Estimates, from a fitted model

For each compound: ML-estimated hardness [GPa]; ML-estimated Debye characteristic temperature [K]; ML-estimated enthalpy of formation [eV/atom]; ML-estimated bulk modulus [GPa]; ML-estimated linear thermal expansion coefficient [ppm/°C]
BiAsO2 = 2.39, 231, -1.10, 59, 17.6
K3YB2O6 = 4.21, 399, -2.78, 60, 16.2
Nb0.73Co2.27 = 8.3, 453, -0.15, 220, 10.0
B4Pd = 23.4, 689, -0.14, 220, 7.2
HoMnPd3 = 3.45, 260, -0.71, 130, 12.6
Ti2VC3 = 32.5, 899, -0.84, 250, 8.1
Na3La2Al3O9 = 6.9, 483, -3.16, 100, 12.5
Ti0.27Hf0.73C = 28.2, 608, -1.04, 240, 7.7
Ti3N4 (titanium(IV) nitride) = 18.3, 768, -1.55, 250, 8.9
Cs2S19I15 = 0.61, 120, -0.20, 10, 37.7
Y0.3Zr0.7Fe2 = 8.0, 393, -0.20, 130, 10.8
Li9Cu2O7 = 4.77, 600, -1.81, 77, 17.4